Properties predicted by machine learning for materials that may not exist (not first-principles results).

Crystal & Symmetry & Theory & Remark & Result \\
\hline
TiCo2 & #194 & ML-DFT (r2SCAN) & - & unscreened plasma frequency 2.82 eV \\
Re(0001)/ZrN(001) & - & ML-r2SCAN+rVV10 & this method failed a lab check & interface separation energy 3.20 J/m^2 \\
R-3m RbLaS2(0001) on P-3m1 HfS2(0001) & - & ML-r2SCAN+rVV10 with HSE06 band edges & - & ΔEv (RbLaS2 relative to HfS2) 1.22 eV \\
C14H10N2O & #2 & ML-DFT (r2SCAN) & - & static dielectric constant ε0 4.11 \\
cubic TiC(100) contact on cubic antiperovskite Ca3PN(100), fit 3 & - & ML-r2SCAN+rVV10 with HSE06 band edges & this method failed a lab check & Schottky barrier height for electrons 1.29 eV \\
Pm-3m LaAlO3(110) on P4mm BaTiO3(110) & - & ML-r2SCAN+rVV10 with HSE06 band edges & - & ΔEv (LaAlO3 relative to BaTiO3) -0.05 eV \\
amorphous Si0.69Sc0.23La0.08Ox & - & ML-DFT (r2SCAN) & a learned potential made the glass & estimated Eg including tail states 4.37 eV \\
C7H5Cl6OSb & #82 & ML-r2SCAN+rVV10 & - & ΔHf -0.37 eV per atom \\